Estimated by a model fitted to DFT

Task: estimate the ML-hybrid DFT (HSE06) result for the Cu–Nb complex (Cu_Zn–Nb_Zn) in B4 ZnO (remark: shallow levels aren't counted).
Answer: E(2+/1+) - E_VBM 1.94 eV

Q: What does estimated hybrid DFT (HSE06) give for Fe on Al's site next to interstitial O in α-Al2O3 (R-3c)?
A: The pair binding energy (isolated defects minus complex) for Fe_Al^{1-} + O_i^{0} ⇌ (Fe_Al-O_i)^{1-} is 0.83 eV.

Q: What does estimated hybrid DFT (HSE06) give for the Be–Sc complex (Be_Hf–Sc_Hf) in ferroelectric orthorhombic HfO2?
A: The pair binding energy (isolated defects minus complex) for Be_Hf^{1+} + Sc_Hf^{0} ⇌ (Be_Hf-Sc_Hf)^{1+} is 1.09 eV.

Task: estimate the estimated hybrid DFT (HSE06) result for the Ga–Si complex (Ga_N–Si_Al) in 2H-AlN (remark: shallow levels aren't counted).
Answer: E_CBM - E(2+/1+) 4.07 eV

Q: What does ML-predicted hybrid DFT (HSE06) give for the Si–Sr complex (Si_La–Sr_La) in rhombohedral AlLaO3?
A: The pair binding energy (isolated defects minus complex) for neutral pair from neutral constituents is 4.82 eV.

Q: What does ML-predicted hybrid DFT (HSE06) give for the N–Mn complex (N_Si–Mn_i) in 4H-SiC (P6_3mc)?
A: The pair binding energy (isolated defects minus complex) for Fermi energy at mid-gap is 1.95 eV.

Task: estimate the estimated DFT (r2SCAN) result for Fe migration by the vacancy mechanism in ZnSe (F-43m) (zinc-blende, on Zn's site, paired with a vacancy of Zn, charge -3).
Answer: migration barrier 1.39 eV

Q: What does surrogate hybrid DFT (HSE06) give for substitutional La on the Ga site adjacent to vanadium at an interstitial site in ZB GaAs?
A: The pair binding energy (isolated defects minus complex) for La_Ga^{0} + vanadium_i^{2+} ⇌ (La_Ga-vanadium_i)^{2+} is 0.24 eV.